# Values estimated by a neural network (not first-principles results)

At the ML-r2SCAN meta-GGA level, a neutral vacancy on the C sublattice (V_C) in hexagonal Ti4C2PS (space group P-6m2, #187) (C-rich) shows a defect formation energy of 2.43 eV.

According to ML-r²SCAN+rVV10, a neutral vacancy on the Y sublattice (V_Y) in hexagonal Y3Mg9Al4CoPt3 (space group P-62m, #189) (Y-rich) has a defect formation energy of 3.14 eV.

At the ML-r2SCAN meta-GGA level, a neutral vacancy on the vanadium sublattice (v_V) in cubic V6CrSi (space group Pm-3, #200) (V-rich) shows a defect formation energy of 3.00 eV.

According to ML-r²SCAN+rVV10, a neutral Sb vacancy in ScSbTe3 (space group P2/m) (Sb-rich) has a defect formation energy of 1.04 eV.

According to ML-r2SCAN meta-GGA, a neutral vacancy on the N sublattice (V_N) in cubic HfK3CN3 (space group Pm-3m, #221) (N-rich) has a defect formation energy of 3.25 eV.

According to ML-r²SCAN+U, a neutral O vacancy in SrHgGeO4 (space group I4/mmm) (O-rich) has a defect formation energy of 2.50 eV.

According to ML-r2SCAN meta-GGA, a neutral Am vacancy in Eu4AmO(AcO3)3 (space group Cm) (Am-rich) has a defect formation energy of 2.90 eV.

According to ML-r²SCAN+U, a neutral vacancy on the Ni sublattice (V_Ni) in cubic trinickel tellurate (space group Ia-3, #206) (Ni-rich) has a defect formation energy of 4.45 eV.

At the ML-r2SCAN meta-GGA level, a neutral S vacancy in Ag3SbS4 (space group Pmn21) (S-rich) shows a defect formation energy of 0.66 eV.

According to ML-r2SCAN meta-GGA, a neutral vacancy on the Rh sublattice (V_Rh) in cubic ZrRh (space group Fm-3m, #225) (Rh-rich) has a defect formation energy of 1.60 eV.

According to ML-r2SCAN meta-GGA, a neutral Bi vacancy in YBiSe (space group Pnma) (Bi-rich) has a defect formation energy of 0.55 eV.

According to ML-r2SCAN meta-GGA, a neutral vacancy on the Ti sublattice (V_Ti) in trigonal Ta4Ti4C5 (space group P3m1, #156) (Ti-rich) has a defect formation energy of 4.68 eV.